Estimates for ideal, clean interfaces

{"compound": "tetragonal ZrAl₃(101)/cubic CaS(100) junction", "method": "ML-estimated r²SCAN+rVV10", "remark": "this method failed a lab check: work of separation", "work of separation [J/m²]": 0.77}
{"compound": "Be(0001) on a Ga₂O₃(010) (β-gallia type) substrate", "method": "ML-estimated r²SCAN+rVV10", "remark": "this method failed a lab check: a work of adhesion's change between two substrates", "work of separation [J/m²]": 2.29}
{"compound": "tetragonal Mo₂N(001)/orthorhombic PdP₂O₆(010) junction", "method": "ML-estimated r²SCAN+rVV10", "remark": "this method failed a lab check: work of separation", "work of separation [J/m²]": 1.57}
{"compound": "Pm-3m SmRh(110) on Fm-3m PbF2(111)", "method": "ML-estimated r²SCAN+rVV10", "remark": "this method failed a lab check: work of separation", "work of separation [J/m²]": 1.67}